Rough figures, taken from calculations and perturbed at random.

The approximate PBE0 number for the (2-/4-) transition level above the valence band of C on O's site next to Sn on Hf's site in monoclinic HfO2 (P21/c) (remark: some electrons of C_O–Sn_Hf(-4) may be the host's own) is 6.03 eV.
Approximate r2SCAN+rVV10 with HSE06 band edges puts the p-type SBH for PbBrF(001) covered by Co<sub>2</sub>FeGa(100) (remark: this method failed a lab check: a barrier's change between two metals on one substrate) at 2.53 eV.
Next is the Si/Si<sub>0.75</sub>Ge<sub>0.25</sub>(001) heterostructure with Zn replacing an interfacial Ge or Si atom (0.83×10¹⁴ per cm²) (remark: the alloy is an ordered stand-in), where approximate r2SCAN puts the impurity energy at the interface relative to the Si interior at -0.17 eV.
The approximate HSE06+SOC conduction band offset ΔE<sub>c</sub> (positive if lower in GaAs<sub>0.125</sub>Sb<sub>0.875</sub>) for GaAsSb (87.5% Sb)/AlGaSb (62.5% Al), pseudomorphic on GaSb(001) is 0.63 eV.
For W diffusing interstitially in titanium(IV) oxide (I4<sub>1</sub>/amd, anatase, net charge +4), the three-dimensional migration energy at the approximate HSE06 level of theory is 2.15 eV.
The value we adopt for the approximate HSE06 donor ionization energy (+/0) of Mg at the B position in cubic boron nitride is 5.45 eV.
The approximate r2SCAN+rVV10 with HSE06 band edges number for the valence band offset ΔE<sub>v</sub> (positive if lower in MoTe<sub>2</sub>) of the MoTe<sub>2</sub>/ZrNCl vdW heterojunction (remark: this method failed a lab check: barrier for holes) is about -2.43 eV.
Q: What is the approximate r2SCAN three-dimensional migration energy for B diffusing interstitially in zinc telluride (F-43m, zinc-blende, singly positive)? A: about 0.6 eV.
The short answer is that the approximate r2SCAN energy of vacancy formation for diffusion of Au-site Ag via Au vacancies in gold (Fm-3m, fcc) is about 0.6 eV.
The approximate HSE06 data give the metastable (2+/+) double donor level below the conduction band for the F-Ga pair (F<sub>O</sub>–Ga<sub>Mg</sub>) in rock-salt magnesium monoxide as about 1.6 eV.
The entry for diffusion of O-site F via O vacancies in tin(IV) oxide (P4<sub>2</sub>/mnm, rutile, triply positive) (remark: The guest and the vacancy have formal charges of one sign, so they may repel, and be kept together only by the definition) records the approximate r2SCAN highest saddle-point energy for solute jumps as 1.3 eV.
With approximate r2SCAN, the lowest energy found relative to the nearest-neighbour configuration for defects 4.81 Å apart in charge state +1 for the F-Ti pair (F<sub>O</sub>–Ti<sub>Zr</sub>) in monoclinic zirconium(IV) oxide is 0.04 eV.
When manganese sitting on aluminum or indium sites where the In<sub>0.5</sub>Al<sub>0.5</sub>As layer meets the underlying InP(001) (1.43×10¹⁴ per cm²) is treated with approximate HSE06, the energy at the Al site in bulk In<sub>0.5</sub>Al<sub>0.5</sub>As relative to the main interface site is about 0.0 eV.
Density functional theory with approximate r2SCAN puts the substitutional impurity energy in the first atomic plane of germanium, referenced to the principal interfacial site for Be in place of Ge at the interface of GaAs on Ge(110) (1.46×10¹⁴ per cm²) at -0.03 eV.
Within the approximate HSE06 approximation, the three-dimensional migration energy for P diffusing interstitially in gallium(III) antimonide (F-43m, zinc-blende, singly positive) takes the value about 0.7 eV.
Approximate r2SCAN predicts the (2+/+) double donor level above the valence band for Si on Al's site next to a vacancy of O in rhombohedral LaAlO3 (R-3c) to be 2.8 eV.
